Surrogate-model predictions

Fm-3m SnF3(111) on Fm-3m Cs2GeF6(111) by ML-predicted r²SCAN+rVV10 → work of separation 0.25 J/m²
I4_1/a CaWO4(101)/C2/c CaGa4O7(110) junction by ML-predicted r²SCAN+rVV10 → work of separation 1.02 J/m²